Machine-learning estimates for possibly hypothetical materials (not calculations)

Formula	Space group	Method	Remark	Estimated band gap [eV]
cubic PrNiBi	F$\bar{4}$3m, No. 216	ML-r2SCAN+rVV10	4f levels left out	0.37
trigonal FZrPt$_2$Te$_2$	P$\bar{3}$m1, No. 164	ML-r²SCAN	-	0.00
Re3Ge2As	Pnma	ML-r2SCAN+rVV10	-	0.00
trigonal CuPd	P3m1, No. 156	ML-r²SCAN	-	0.00